ZrO₂ with a ScNb metal gate | ML-r2SCAN (remark: a learned potential made the glass; this method failed a lab check) | effective work function: 3.62 eV
SiO₂ with a Mo₃Al metal gate | ML-r2SCAN (remark: a learned potential made the glass; this method failed a lab check) | effective work function: 4.02 eV
Al₂O₃ with a crystalline CuIr metal gate | ML-r2SCAN (remark: a learned potential made the glass; this method failed a lab check) | effective work function: 5.10 eV
HfSiO₄ with a crystalline Nb₃ZrN₄ metal gate | ML-r2SCAN (remark: a learned potential made the glass; this method failed a lab check) | effective work function: 4.28 eV
LaTa on amorphous HfO2 | ML-r2SCAN (remark: a learned potential made the glass; this method failed a lab check) | effective work function: 3.30 eV
Bi3Lu on amorphous ZrO2 | ML-r2SCAN (remark: a learned potential made the glass; this method failed a lab check) | effective work function: 3.76 eV
ZrO₂ with a crystalline SiNb metal gate | ML-r2SCAN (remark: a learned potential made the glass; this method failed a lab check) | effective work function: 3.95 eV
SiO₂ with a Tc₃Ti metal gate | ML-r2SCAN (remark: a learned potential made the glass; this method failed a lab check) | effective work function: 4.08 eV
HfO₂ with a CaBi metal gate | ML-r2SCAN (remark: a learned potential made the glass; this method failed a lab check) | effective work function: 3.40 eV
SiO₂ with a FeSn metal gate | ML-r2SCAN (remark: a learned potential made the glass; this method failed a lab check) | effective work function: 4.43 eV
Al₂O₃ with a Zn₃Hf metal gate | ML-r2SCAN (remark: a learned potential made the glass; this method failed a lab check) | effective work function: 3.79 eV
Ca3Ti on amorphous Al2O3 with 4.5 O/nm² between them | ML-r2SCAN (remark: a learned potential made the glass; this method failed a lab check) | effective work function: 3.20 eV
Al₂O₃ with a crystalline NbTiN₂ metal gate, with 2 O/nm² at the interface | ML-r2SCAN (remark: a learned potential made the glass; this method failed a lab check) | effective work function: 4.53 eV
HfSiO₄ with a ZrSi₃ metal gate, with 7 O/nm² at the interface | ML-r2SCAN (remark: a learned potential made the glass; this method failed a lab check) | effective work function: 4.14 eV
Al₂O₃ with a crystalline MoVN₂ metal gate | ML-r2SCAN (remark: a learned potential made the glass; this method failed a lab check) | effective work function: 3.79 eV
HfO₂ with a TaZr metal gate | ML-r2SCAN (remark: a learned potential made the glass; this method failed a lab check) | effective work function: 3.55 eV